Predictions of a model fitted to DFT (not first-principles results):

Compound  Space group  Case  Method  Remark  Result
Mg2Tl2Te5  I-42d, No. 122  -  ML-r²SCAN and r²SCAN+rVV10  -  high-frequency dielectric constant 9
Nb2MoO8  P1  Ni on Nb's site, in the growth that favours it most  ML-r²SCAN with HSE06 band edges  further charges may be stable  formation energy ΔEf with the Fermi level at the center of the bandgap 3.0 eV
La2Cu2Bi2B2S6O5  R3m  -  ML-r²SCAN, quasi-harmonic to first order  -  r²SCAN orientation-averaged coefficient of linear thermal expansion at 300 K 10 ppm/°C
AgBr(110) [Fm-3m]/AlSb(100) [F-43m]  -  -  ML-r²SCAN+rVV10  this method failed a lab check  work of separation W_sep 1.1 J/m2
Mo in contact with 3C-SiC(100)  -  -  ML-r2SCAN  -  energy per unit interface area 2.0 J/m2
Co-Si-Zr-Nb glass (16 at.% Si, 6 at.% Zr and 5 at.% Nb, balance Co)  -  -  ML-r2SCAN  a learned potential made the glass  formation energy E_f -0.1 eV atom⁻¹
Cs2Bi2TeSe3  P1, No. 1  (102) surface plane  ML-r2SCAN  -  γ_surf 0.2 J/m2
Eu3BaO  Pm-3m, No. 221  -  ML-r2SCAN  -  enthalpy of formation -1.3 eV atom⁻¹
Pt4Ag4Ga  R-3m, No. 166  -  ML-r2SCAN  -  predicted electronic band gap 0.0 eV
CsIrAs2Se6  C2/m, No. 12  H_i center  an ML model of the study of a defect (r²SCAN+rVV10, against HSE06's band edges)  further charges may be stable  ΔHf of the defect at EF = E_VBM + Eg/2 in its most favorable growth limit 1.1 eV
Al3Sc(111) coating on polar orthorhombic hafnia-type HfO2(110)  -  -  ML-r²SCAN+rVV10 with HSE06 band edges  -  φBn 2.0 eV
Sr2Bi2O5  P2_1/c, No. 14  V_Bi center  ML-HSE06  further charges may be stable  transition level ε(0/+) measured from the VBM 0.8 eV
amorphous S60B40 oxide  -  -  ML-r²SCAN with HSE06's shift  a learned potential made the glass; this method failed a lab check  predicted optical band gap (Tauc) 6.9 eV
Pb2GeO3(IrO3)  R3  -  ML-HSE06  -  static dielectric constant 30
amorphous Ga9Te83Se8  -  -  an ML model of a learned potential  -  density (d) 5.6 g/cc
InGaP (In fraction 0.125)/AlP interface, strained to GaP (001)  -  -  ML-HSE06 + SOC  this method failed a lab check  conduction band discontinuity ΔEc (positive if higher in AlP) -0.6 eV